Compound & Space group & System & Functional & Remark & Result \\
\hline
C$_8$H$_{20}$N$_4$P$_2$S$_2$ & P2$_1$/c, no. 14 & - & ML-r²SCAN+rVV10 & - & formation enthalpy -0.17 eV/atom \\
Zr$_3$ZnC & Cmcm, no. 63 & (010) slab & ML-GGA-PBEsol & - & WF 3.99 eV \\
TiV$_6$ & P6$_3$/mmc, no. 194 & (0001) slab & an ML model of the study of adsorption in HSE06 (starting from r²SCAN's structures) & - & energy of sulfur adsorption with the Heyd–Scuseria–Ernzerhof (HSE06) functional -3.59 eV \\
cubic KBr(100)/monoclinic Ag$_2$ZnSiO$_4$(010) interface & - & - & ML-r²SCAN+rVV10 & this method failed a lab check & ideal work of separation 0.60 J/m2 \\
MnFePo2 & Pccm & neutral Mn vacancy, Mn-rich & ML-r²SCAN+rVV10 & - & formation energy 0.89 eV \\
arsenic dioxide & Pnma, no. 62 & $\mathrm{H_{i}}$, Δμ at the growth limit of lowest defect ΔH$_f$ & ML-r²SCAN+rVV10 with HSE06 band edges & further charges may be stable & formation energy ΔE$_f$ with the Fermi level at the center of the bandgap 1.12 eV \\
ZrRu/β-Ga$_2$O$_3$(010) Schottky junction & - & - & ML-r²SCAN with HSE06 band edges & this method failed a lab check & E$_c$ − E$_F$ at the interface 0.09 eV \\
CuCo$_2$GaO$_6$ & P1, no. 1 & - & ML-r²SCAN+U & - & shear modulus of elasticity 102 GPa \\